Wherever a method is named below, the value is a machine-learned estimate of what it would give, not a calculation or measurement. Some random noise has been added.

For Ga on Ge's site next to interstitial O in diamond-cubic Ge (Fd-3m), we find the surrogate HSE E$_b$ (neutral defects, energy released on pairing) to be about 0.33 eV.
The surrogate HSE prediction for the pairing energy (neutral pair from neutral constituents, > 0 is attractive) of a substitutional Ag impurity at the Si site paired with a substitutional As impurity at the Ge site in zinc-blende SiGe (an ordered alloy) is about 1.41 eV.
Based on surrogate HSE, the neutral-interstitial binding energy for a single Na interstitial bound to a vacancy whose nearest neighbours include two Mg in diamond cubic Si (Fd-3m) is estimated at about 1.69 eV.
Here the binding energy (> 0 is attractive) for neutral pair from neutral constituents for a vacancy of Ge next to As on Si's site in zinc-blende SiGe (F-43m, an ordered alloy) is given by surrogate HSE as 1.84 eV.
